ML-DFT-r2SCAN predicts that BeZnHg6Te4S4 (space group Pmn2_1, orthorhombic) has a predicted band gap of 0.31 eV.
ML-DFT-HSE06 predicts that Sr3PrTiFe2O10 (space group P6_3, hexagonal) (remark: 4f levels left out) has a predicted band gap of 0.10 eV.
ML-DFT-r2SCAN gives InMoH14C6O8 (space group C2/m, monoclinic) a bulk modulus of 20.2 GPa.
ML-r2SCAN+D3 gives tin monosulfide(100) (space group Pnma, orthorhombic) an ionization energy of 4.73 eV.
ML-DFT-r2SCAN predicts that Ba2Ca2Zr3RuO16 (space group R32, rhombohedral) has a bulk modulus of 99 GPa.
ML-DFT-r2SCAN gives Y6Rh5Cu (space group Immm, orthorhombic) a formation energy of -0.76 eV/atom.
ML-DFT-r2SCAN predicts that MgTa6O16 (space group P-1) (temperature: 300) has a mean lattice thermal conductivity with one isotope of each element at 300 K by the Boltzmann equation in r2SCAN of 4.3 W/(m K).
ML-HSE06 + SOC predicts that the junction between Ge and In0.3125Al0.6875As0.4375Sb0.5625 (substrate: Ge(110)) (remark: this method failed a lab check) has an electron barrier from the first layer into the second of -0.14 eV.
ML-DD-r2SCANH with spin-orbit coupling predicts that Na2HfS3 (space group C2/m, monoclinic) has a predicted band gap of 3.56 eV.
ML-DFT-r2SCAN gives potassium oxalate(121) (space group Pbam, orthorhombic) a surface energy of 0.27 J/m2.
ML-r2SCAN+rVV10 with HSE06 band edges gives the interface between TiN(001) and ZrO2(−111) (baddeleyite structure) an electron barrier of 0.95 eV.
ML-DFT-HSE06 predicts that the point defect Nb_Hf in zircon-type hafnium silicate (remark: further charges may be stable) has a transition level above valence band (0/-1) of 5.58 eV.